A fitted model's guesses for materials that may not exist (not first-principles results):

Calculations on Fm-3m Ag(111) on R-3m NaErS2(10-14) with ML-r2SCAN+rVV10 (remark: this method failed a lab check) yield a work of separation per unit area of 0.77 J/m^2. Calculations on the orthorhombic Cu2SnTe3(101)/orthorhombic MoP2(010) interface, lattice match 3 with ML-r2SCAN+rVV10 (remark: this method failed a lab check) yield a work of separation per unit area of 0.96 J/m^2. Calculations on Pm-3m SrHg(110) on Pna21 MgGeN2(010) with ML-r2SCAN+rVV10 (remark: this method failed a lab check) yield a work of separation per unit area of 1.49 J/m^2. Calculations on the hexagonal Pt2B(0001)/cubic CdF2(110) interface, lattice match 2 with ML-r2SCAN+rVV10 (remark: this method failed a lab check) yield a work of separation per unit area of 1.06 J/m^2.